Estimates, from a fitted model

For each compound: ML-estimated energy gap [eV]; ML-estimated point of fusion [K]; ML-estimated Debye θ [kelvin]; ML-estimated Young's modulus [GPa]; ML-estimated formation enthalpy [eV/atom]
ZrTe0.8S1.2 0.8 1640 230 54 -1.49
SnH5CI2.8Br0.2N2 1.6 532 150 13.5 -0.29
LiBr0.69Cl0.31 7.6 809 290 43.1 -1.91
K2Co3Pd3O9F2 1.2 1223 330 95 -1.28
Cu0.75Na0.01Ag0.19InTe2 1.0 998 180 47.2 -0.32
KBiTeO 1.0 983 160 40.2 -1.03
FeGa2.26Al0.74 0.33 1056 420 176 -0.23
I0.6Br0.4 1.5 331 100 12.5 -0.12
B6Cl4O2 4.2 548 270 22.6 -1.02
TiMgSe3 0.69 1312 260 70 -1.30
Nd6Sn7Tl2O24 3.9 1895 450 207 -2.65
Ca2AsBr 2.4 1745 280 59 -1.81
Gd3MgCl11 5.5 883 220 37.4 -2.51
Cs3Gd(AsSe4)2 1.7 937 140 20.4 -1.00
MnAlBSe4 2.9 1239 260 61 -0.72
RbPPtO5 2.4 1265 320 95 -1.83